Learned estimates of DFT results for materials that may not exist (not first-principles results):

FeSe2(010) (Pnnm)/KBiS2(10-14) (R-3m) interface; ML-r2SCAN+rVV10 with HSE06 band edges; valence-band offset (FeSe2 minus KBiS2): 0.84 eV
TaB2(0001) (P6/mmm) on a BaMg2Sb2(10-11) (P-3m1) substrate; ML-r2SCAN+rVV10 with HSE06 band edges (remark: this method failed a lab check); n-type SBH: 0.13 eV
amorphous Ge0.06Si0.22Te0.25Se0.47; an ML model of a learned potential; mass density: 3.79 g/cm^3
Li2SeO4·H2O (P21, monoclinic); ML-r2SCAN meta-GGA (remark: without LO-TO splitting); highest phonon wavenumber at q = 0 (without LO–TO splitting): 3706 cm-1
bismuth vanadate (BiVO4) (I41/amd, tetragonal); ML-r2SCAN meta-GGA; high-frequency dielectric constant: 5.35
Sc2CdO4 (P4/nmm, tetragonal); ML-r2SCAN meta-GGA; estimated band gap E_g: 2.47 eV
Ti2Ni5Hg4Pd5 (I4/mmm, tetragonal); ML-r2SCAN meta-GGA; shear modulus μ: 39.5 GPa
BaAgSb (P63/mmc, hexagonal), Sr_{Ag}; ML-HSE06 hybrid DFT (remark: further charges may be stable); ε(0/+1) − E_v: 0.47 eV
CsCo(CO3)2 (C2/c, monoclinic), Cs_{i}; ML-DD-RSH-CAM (remark: further charges may be stable); ε(0/+1) − E_v: 4.65 eV
In0.375Ga0.625As0.5625P0.4375/InAlAs (In fraction 0.125) heterostructure, strained to AlP0.6875Sb0.3125 (001); ML-HSE06 + spin-orbit coupling (remark: this method failed a lab check); valence-band offset (In0.375Ga0.625As0.5625P0.4375 minus In0.125Al0.875As): 0.31 eV
PbZn11S12 (Fmm2), (111) surface, from the bulk band edges; ML-HSE06 hybrid DFT; ionization energy: 6.02 eV
two-layer MnSe3; ML-r2SCAN+rVV10 (remark: this method failed a lab check); separation energy per unit area: 0.368 J/m^2
RbCa23Zr3TaO32 (Fmm2, orthorhombic); ML-r2SCAN meta-GGA; effective mass of holes: 5.0 m_0
Cu3NbSe4(110) (P-43m)/Dy2O3(110) (Ia-3) stack; ML-r2SCAN+rVV10 (remark: this method failed a lab check); work of separation per unit area: 0.94 J/m^2
amorphous Ta0.81Ca0.12B0.07O2.25; ML-r2SCAN with HSE06's shift (remark: a learned potential made the glass; this method failed a lab check); estimated optical band gap (Tauc): 4.72 eV
Gd6Tm6As3Pd11 (P2/m); ML-r2SCAN meta-GGA (remark: 4f levels left out); estimated band gap E_g: 0.00 eV
Rb2NaInSb2 (123) (I-4, tetragonal), from the bulk band edges; ML-r2SCAN+rVV10; ionization energy: 3.34 eV
Ge2Te3 (P-3, trigonal), Te diffusing interstitially, path: the easiest; ML-HSE06 on a learned potential's paths; migration energy ΔE_m: 0.46 eV
InTlGaF6 (C2, monoclinic); ML-r2SCAN meta-GGA; formation energy per atom: -2.50 eV per atom
YAl7N8 (Cm, monoclinic), N_{Y}; ML-HSE06 hybrid DFT (remark: further charges may be stable); ε(0/+1) − E_v: 2.04 eV
amorphous Ag0.05Sb0.34Se0.61; ML-r2SCAN+rVV10 (remark: a learned potential made the glass); formation energy: -0.15 eV per atom
Mg2Ti5C2N5 (Immm, orthorhombic); ML-DFT (PBEsol); formation energy per atom: -1.39 eV per atom
Ni8N (I4/mmm, tetragonal), neutral V_{Ni}, Ni-rich conditions; ML-r2SCAN meta-GGA; formation energy E_f: 0.83 eV
amorphous Sc63Ta21Y16 oxide; ML-r2SCAN meta-GGA (remark: a learned potential made the glass); static dielectric constant ε_0: 20.8
amorphous Ga0.23Ge0.07Se0.7; ML-r2SCAN+D3 (remark: a learned potential made the glass); formation energy: -0.34 eV per atom
Tl2BeGeS4 (I-4, tetragonal), N_{S}; ML-HSE06 hybrid DFT (remark: further charges may be stable); acceptor ionization energy (-1/0): 0.28 eV
Nb5Si3(101) (I4/mcm) on a MgO(100) (Fm-3m) substrate; ML-r2SCAN+rVV10 with HSE06 band edges (remark: this method failed a lab check); n-type SBH: 2.55 eV
Ge2As2S7 (Fdd2, orthorhombic); ML-r2SCAN meta-GGA; ε_∞ (r2SCAN): 4.58
Lu2SiON2Cl2 (101) (I-4, tetragonal); ML-r2SCAN meta-GGA; surface formation energy: 0.96 J/m^2
Nd18Sm6GaSb3O48 (R-3, rhombohedral), neutral V_{Sb}, Sb-rich conditions; ML-r2SCAN meta-GGA; formation energy E_f: 8.84 eV
BaHf0.5Ti0.5O3/SrZr0.25Ti0.75O3 heterostructure, strained to AgNbO3 (001); an ML model of a dielectric-dependent hybrid + spin-orbit coupling (remark: this method failed a lab check); conduction-band offset (SrZr0.25Ti0.75O3 minus BaHf0.5Ti0.5O3): -0.53 eV
β-AlGaO3/β-(Al0.75Ga0.25)2O3 heterostructure, strained to β-Al1.25Sc0.25Lu0.5O3 (010); an ML model of a dielectric-dependent hybrid + spin-orbit coupling (remark: this method failed a lab check); conduction-band offset (β-Al1.5Ga0.5O3 minus β-AlGaO3): 0.42 eV